Estimated by a model fitted to DFT

crystal, theory, remark, result
film of hexagonal niobium diboride (0001) on tetragonal copper dialuminide (110), ML-predicted r2SCAN+rVV10, -, ideal work of separation (W_sep) 4 J/m^2
film of cubic BaNbO3(100) on cubic barium stannate (100), ML-predicted r2SCAN+rVV10, this method failed a lab check: work of separation, ideal work of separation (W_sep) 3.18 J/m^2
Fm-3m Ag(111) on Pnma BaH2(100), ML-predicted r2SCAN+rVV10, this method failed a lab check: work of separation, ideal work of separation (W_sep) 1.03 J/m^2
Pm-3m FeNi3(100) on P4/mmm CuAu(110), ML-predicted r2SCAN+rVV10, -, ideal work of separation (W_sep) 3.47 J/m^2
film of rhombohedral PtTe(0001) on cubic trimolybdenum silicide (100), ML-predicted r2SCAN+rVV10, -, ideal work of separation (W_sep) 2.27 J/m^2
I4/mmm In(101) on Pm-3m ScAl3(100), ML-predicted r2SCAN+rVV10, -, ideal work of separation (W_sep) 1.63 J/m^2
film of α-Al(110) on NiAs-type rhodium monotelluride (10-10), ML-predicted r2SCAN+rVV10, -, ideal work of separation (W_sep) 1.67 J/m^2
calcium(001) on top of tantalum nitride (001) (rock salt structure), ML-predicted r2SCAN+rVV10, "this method has passed no lab check, and failed one on pairs that react", separation work 1.46 J/m^2
film of hexagonal Sc5Si3(10-10) on rhombohedral CaSnF6(01-12), ML-predicted r2SCAN+rVV10, this method failed a lab check: work of separation, ideal work of separation (W_sep) 4.18 J/m^2
P-62m Pd2Si(10-10) on P63/mmc Tb(0001), ML-predicted r2SCAN+rVV10, -, ideal work of separation (W_sep) 3.76 J/m^2
F-43m NiMnSb(100) on P-1 Nb2Se9(001), ML-predicted r2SCAN+rVV10, this method failed a lab check: work of separation, ideal work of separation (W_sep) 2.07 J/m^2
film of rhombohedral Bi2Te2S(0001) on rhombohedral Bi2Te2Se(0001), ML-predicted r2SCAN+rVV10, -, ideal work of separation (W_sep) 0.3 J/m^2
F-43m CdS(110) on I4/m Ba2CaWO6(110), ML-predicted r2SCAN+rVV10, -, ideal work of separation (W_sep) 0.9 J/m^2
film of CsCl-type NdCd(110) on marcasite-type nickel diantimonide (010), ML-predicted r2SCAN+rVV10, -, ideal work of separation (W_sep) 2.22 J/m^2
film of β′-TaRu(111) on cubic gallium phosphide (100), ML-predicted r2SCAN+rVV10, this method failed a lab check: work of separation, ideal work of separation (W_sep) 3.59 J/m^2
film of fcc cobalt(100) on cubic LaMg(100), ML-predicted r2SCAN+rVV10, -, ideal work of separation (W_sep) 3.08 J/m^2
P213 CoSi(100) on Pm-3m SrMg(110), ML-predicted r2SCAN+rVV10, -, ideal work of separation (W_sep) 2.2 J/m^2
film of monoclinic hafnium tritelluride (001) on orthorhombic iron diselenide (001), ML-predicted r2SCAN+rVV10, this method failed a lab check: work of separation, ideal work of separation (W_sep) 0.52 J/m^2
film of kesterite Cu2ZnGeTe4(100) on rock-salt nickel oxide (100), ML-predicted r2SCAN+rVV10, -, ideal work of separation (W_sep) 0.62 J/m^2
film of hexagonal beryllium(10-10) on tetragonal niobium arsenide (103), ML-predicted r2SCAN+rVV10, -, ideal work of separation (W_sep) 2.06 J/m^2
film of α-MoGe2(100) on cubic YZn(111), ML-predicted r2SCAN+rVV10, -, ideal work of separation (W_sep) 2.81 J/m^2
film of cubic HfRu(110) on cubic lithium antimonide (100), ML-predicted r2SCAN+rVV10, this method failed a lab check: work of separation, ideal work of separation (W_sep) 1.87 J/m^2
film of tetragonal PdHg(101) on NaTl-type LiGa(111), ML-predicted r2SCAN+rVV10, -, ideal work of separation (W_sep) 1.41 J/m^2
film of cubic titanium nitride (100) on trigonal silver subfluoride (10-10), ML-predicted r2SCAN+rVV10, -, ideal work of separation (W_sep) 1.96 J/m^2
film of cubic zirconium carbide (100) on hexagonal SrP(10-10), ML-predicted r2SCAN+rVV10, this method failed a lab check: work of separation, ideal work of separation (W_sep) 1.24 J/m^2
film of hcp erbium(0001) on α-Ga(001), ML-predicted r2SCAN+rVV10, -, ideal work of separation (W_sep) 2.81 J/m^2
film of hexagonal Pt2B(0001) on monoclinic zinc pyrovanadate (111), ML-predicted r2SCAN+rVV10, this method failed a lab check: work of separation, ideal work of separation (W_sep) 1.26 J/m^2
Pnma Sr2Ge(010) on Fm-3m Li2Te(111), ML-predicted r2SCAN+rVV10, -, ideal work of separation (W_sep) 0.71 J/m^2
film of tetragonal Nb5Se4(100) on monoclinic zinc pyrovanadate (110), ML-predicted r2SCAN+rVV10, this method failed a lab check: work of separation, ideal work of separation (W_sep) 0.76 J/m^2
film of tetragonal bismuth oxybromide (001) on cubic copper niobium selenide (100), ML-predicted r2SCAN+rVV10, -, ideal work of separation (W_sep) 0.52 J/m^2
film of cubic LaPb3(111) on hexagonal potassium antimonide (0001), ML-predicted r2SCAN+rVV10, this method failed a lab check: work of separation, ideal work of separation (W_sep) 0.43 J/m^2
film of rhombohedral nickel(II) sulfide (02-21) on zinc-blende zinc telluride (110), ML-predicted r2SCAN+rVV10, this method failed a lab check: work of separation, ideal work of separation (W_sep) 0.51 J/m^2